# ML estimates for real and hypothetical materials (not calculations)

ML-r²SCAN+rVV10 predicts that the (0 1 0) facet of Sr2LaGaTe5 [Cmc21, orthorhombic] has a predicted surface bandgap Eg of 0.38 eV.

ML-r²SCAN+rVV10 gives the (1 0 -1) facet of K5InSe4 [P21/m, monoclinic] a predicted surface bandgap Eg of 2.10 eV.

ML-DFT (r2SCAN) gives the (3 3 1) facet of Ca2C [Fm-3m, cubic] a predicted surface bandgap Eg of 0.65 eV.

ML-DFT (r2SCAN) predicts that the (0 0 1) facet of BaSbO3 [C2/m, monoclinic] has a predicted surface bandgap Eg of 0.83 eV.

ML-r²SCAN+rVV10 gives the (01-18) facet of Ag3AuS2 [R-3m, rhombohedral] a predicted surface bandgap Eg of 1.63 eV.

ML-r²SCAN+rVV10 gives the (1 0 0) facet of MgCd3S4 [P-43m, cubic] a predicted surface bandgap Eg of 2.09 eV.

ML-DFT (r2SCAN) predicts that the (0 0 1) facet of Y2NiTiO6 [C2/m, monoclinic] has a predicted surface bandgap Eg of 2.51 eV.

ML-DFT (r2SCAN) gives the (01-1) surface of Cu4B4TeSe7 [P1] a predicted surface bandgap Eg of 0.84 eV.

ML-r²SCAN+U predicts that the (0 0 1) facet of SnAg2GeF6 [P21/c, monoclinic] has a predicted surface bandgap Eg of 2.63 eV.

ML-r²SCAN+rVV10 predicts that the (1 0 -1) facet of Na4SiP2Se2S6 [C2/m, monoclinic] has a predicted surface bandgap Eg of 2.62 eV.

ML-DFT (r2SCAN) gives the (10-10) surface of Rb2LiCoH6 [P-3m1] a predicted surface bandgap Eg of 2.66 eV.

ML-DFT (r2SCAN) gives the (5 0 1) facet of Ti7VO16 [Immm, orthorhombic] a predicted surface bandgap Eg of 0.81 eV.